Neural-network predictions (not simulated directly):

Crystal; Symmetry; Functional; low-frequency dielectric constant
FrMnSb; P4/nmm; ML-r2SCAN+rVV10 and PBEsol+U; 12.7
strontium yttrate; Pnma; ML-r2SCAN; 18.8
BeZn2Te3; I2_13; ML-r2SCAN; 9.9
ferric antimonate; Pbcn; ML-r2SCAN+U and HSE06; 16.5
ordered MoTe0.5Se1.5; Cmce; ML-r2SCAN; 13.8
Zn4P6N12Se; I-43m; ML-r2SCAN; 8.3
Ba2Mg2SiTe4Se2; R-3; ML-r2SCAN; 14.0
SrBiCuS3; F-43m; ML-r2SCAN; 40.8